{"formula": "Pd3Zn10", "sg": "Cm", "case": "neutral V_Pd, Pd-rich", "xc": "ML-r²SCAN", "formation energy of the unrelaxed defect [eV]": 1.91}
{"formula": "BiCdCuLuO11P2", "sg": "C2/m", "case": "neutral V_O, O-rich", "xc": "ML-r²SCAN", "formation energy of the unrelaxed defect [eV]": 2.26}